| Formula | Method | Remark | Result |
|---|---|---|---|
| melt-quenched amorphous Fe–Co–W–Ta (40 at.% Fe, 33 at.% Co, 14 at.% W and 13 at.% Ta) | ML-DFT-r2SCAN | a learned potential made the glass | density 11.80 g/cm^3 |
| I4/mcm Mo2B(001) on Pm-3m PrCd(100) | ML-r²SCAN+rVV10 | this method failed a lab check | work per unit area to separate the interface into two free surfaces 3.22 J/m² |